Ta2CS in P63/mmc | ML-DFT (r2SCAN) | plasma energy ħω_p: 5.21 eV
MgRh5P in No. 36 | ML-DFT (r2SCAN) | plasma energy ħω_p: 3.41 eV
NiIrGa in No. 12 | ML-DFT (r2SCAN) | plasma energy ħω_p: 4.44 eV
Ir3Au3Zn in No. 8 | ML-r2SCAN, from the Fermi surface | average unscreened plasma frequency: 4.25 eV
Sr3Ca3TaSn in I41/amd | ML-DFT (r2SCAN) | plasma energy ħω_p: 1.71 eV
MnPt9Cu2 in No. 123 | ML-DFT (r2SCAN) | plasma energy ħω_p: 5.24 eV
YScNiPt in No. 160 | ML-DFT (r2SCAN) | plasma energy ħω_p: 4.06 eV
Sr2MgPt4Br3 in No. 115 | ML-DFT (r2SCAN) | plasma energy ħω_p: 2.74 eV
La8ZnCr2Ni6Sn3 in No. 8 | ML-DFT (r2SCAN) | plasma energy ħω_p: 1.50 eV
ScNb4Ga5 in No. 123 | ML-DFT (r2SCAN) | plasma energy ħω_p: 4.80 eV
La3AgAl2 in P6/mmm | ML-DFT (r2SCAN) | plasma energy ħω_p: 2.99 eV
CaTi2Cu2Te in No. 65 | ML-DFT (r2SCAN) | r2SCAN plasma frequency: 2.30 eV